Estimates, from a fitted model

Table. ML-estimated enthalpy of formation [eV/at.].
MgPd2Cu = -0.46
Sr-Fe-Co-Ni compound Sr2FeCoNi10 = -0.09
Ca-Co compound CaCo2 = -0.04
TmBr3 (thulium bromide) = -2.16
V2Co2B5 = -0.61
BiF6I3 = -1.44
BCsO4Ti = -2.88
Fe2S3 (Pnma) = -0.54